formula; theory; remark; ΔE_f [eV per atom]
Al0.52B0.27Ta0.21ON0.47 glass; ML-r2SCAN+rVV10; a learned potential made the glass; -2.4